Calculated results with some random noise added

Calculations on vanadium in an interstitial position complexed with substitutional Au in silicon with approximate HSE06 yield a binding energy (positive if they attract) (between neutral defects) of 2.31 eV.

Calculations on Y on Hf's site next to Zr on Hf's site in polar orthorhombic HfO2 with approximate HSE06 yield a transition level for +1/0 relative to the VBM of 0.65 eV.

With approximate HSE06, we obtain for Zr on In's site next to a vacancy of O in cubic In2O3 a binding energy (positive if they attract) (Zr_In(+1) + v_O(+1) → Zr_In–v_O(+2)) of -0.81 eV.

Calculations on Ti on Zr's site next to interstitial O in monoclinic ZrO2 [P21/c] with approximate HSE06 yield an energy gain upon Ti_Zr(0) + O_i(-2) → Ti_Zr–O_i(-2) of 0.55 eV.

With approximate HSE06, we obtain for a complex of P at a site normally held by S and Se substituting for S at nearest-neighbour separation in bulk 2H-MoS2 (remark: P_S–Se_S(-1) has its parts in two layers) a pair binding energy (P_S(-1) + Se_S(0) → P_S–Se_S(-1)) of 0.27 eV.

With approximate HSE06, we obtain for the +3 state of interstitial La in SiC [F-43m] (3C) a migration enthalpy (in all three dimensions) of 3.53 eV.

With approximate HSE06, we obtain for the O monovacancy paired with a single Zn atom replacing Al at nearest-neighbour distance in α-Al2O3 a (+1/0) level measured from the valence band maximum of 4.2 eV.

With approximate r2SCAN, we obtain for diffusing Ta interstitials in the +5 charge state in HfZrO4 (ordered ferroelectric) (remark: The r2SCAN search in the smaller supercell gave a path whose top lies 0.3 eV above this path's highest saddle in that same cell; r2SCAN's barrier changed by -0.65 eV from the smaller supercell to the larger, so it may not be converged in the cell's size) a hopping barrier for long-range diffusion (along [1 0 -1]) of 2.25 eV.

With approximate HSE06, we obtain for Zn on In's site next to a vacancy of In in zinc-blende InP (remark: Zn_In–v_In(0) can rearrange into a lower defect; the host may rearrange around Zn_In–v_In(0); Zn_In–v_In can rearrange into a lower defect; v_In(0) can rearrange into a lower defect; the host may rearrange around v_In(0); v_In can rearrange into a lower defect) a charge-neutral pair binding energy of 2.14 eV.

With approximate HSE06, we obtain for Ge replacing an Y atom paired with a H interstitial in cubic Y2O3 (remark: some electrons of Ge_Y–H_i(-4) may be the host's own) a (-2/-4) level measured from the valence band maximum of 5.78 eV.

With approximate HSE06, we obtain for a single F interstitial and Sn occupying one Ga site on neighbouring sites in α-GaN (remark: F_i can rearrange into a lower defect) a binding energy of the complex formed via Sn_Ga(+1) + F_i(-1) → Sn_Ga–F_i(0) of 0.84 eV.

With approximate HSE06, we obtain for O at an As site paired with a Te_As substitution in zinc-blende GaAs a binding energy at E_F = the valence band's top of -0.59 eV.

Calculations on a vacancy of Al next to interstitial H in rhombohedral LaAlO3 [R-3c] with approximate HSE06 (remark: at or just beyond a band edge in HSE06) yield a ε(-2/-4) referenced to the valence band edge of 5.89 eV.

With approximate HSE06, we obtain for Sn occupying one Zn site paired with the Li-on-Zn substitution at nearest-neighbour distance in wurtzite ZnO [P63mc] (remark: Li_Zn probably holds its hole too weakly here) an energy lowering upon pairing, Li_Zn(-1) + Sn_Zn(+2) → Li_Zn–Sn_Zn(+1) of 1.23 eV.

With approximate HSE06, we obtain for Ga on Si's site next to interstitial Li in alpha-quartz SiO2 (remark: Ga_Si–Li_i(-2) can rearrange into a lower defect; the host may rearrange around Ga_Si–Li_i(-2); some electrons of Ga_Si–Li_i(-2) may be the host's own; Ga_Si–Li_i can rearrange into a lower defect; the host may rearrange around Li_i(-1)) a binding energy (attraction positive) for Ga_Si(-1) + Li_i(-1) → Ga_Si–Li_i(-2) of -0.05 eV.

With approximate HSE06, we obtain for the Si_N substitutional defect as a nearest neighbour of a vacancy left by a missing N atom in β-Si3N4 a location of ε(0/-2) above the valence band edge of 3.44 eV.